* Fr4HgBRu2F16 in R-3m: ML-r²SCAN (remark: without LO-TO splitting) highest-frequency Γ mode without LO–TO splitting 887 1/cm
* GeHf₂O₂ in C2/m: ML-r²SCAN (remark: without LO-TO splitting) highest-frequency Γ mode without LO–TO splitting 573 1/cm
* AmClGe₃Nd₅O₂ in P3m1: ML-r²SCAN+rVV10 (remark: without LO-TO splitting) highest-frequency Γ mode without LO–TO splitting 364 1/cm
* Pd(YCl4)Cl in P4/n: ML-r²SCAN (remark: without LO-TO splitting) highest-frequency Γ mode without LO–TO splitting 338 1/cm